According to ML-r2SCAN+rVV10 with HSE06 band edges, Pd(001) on YVO4(100) (zircon structure) has an electron barrier of 0.7 eV.

At the ML-DFT-r2SCAN level, hexagonal UCaO₄Ge₂ (No. 187) shows a formation energy of -2.4 eV per atom.

According to ML-DFT-r2SCAN, the a-SiO₂/a-HfO₂ interface with Ac–Y oxide interlayer (cation ratio 50:50) (remark: a learned potential made the glass; this method failed a lab check; the HfO2 is largely crystalline) has a threshold shift of -0.52 V.

At the ML-r2SCAN+rVV10 level, Nb₁₀.₉Ta₉.₃Bi₆.₂Ti₄.₇O₆₉ glass (remark: a learned potential made the glass) shows a Young's modulus of 76 GPa.

According to ML-r2SCAN+rVV10, monoclinic CaLiRbCl₄ (No. 15) has a hole mass of 4 m_e.

At the ML-DFT-HSE06 level, a (001) slab of monoclinic VSrO₃ (No. 11) (from the bulk band edges) shows an ionization potential of 4.8 eV.

At the ML-r2SCAN+U level, triclinic Ba₉Np₇O₂₈ (No. 2) shows a bulk modulus of 97 GPa.

At the ML-DFT-PBEsol level, a (001) slab of orthorhombic Au₃Yb (No. 59) shows a work function of 4.6 eV.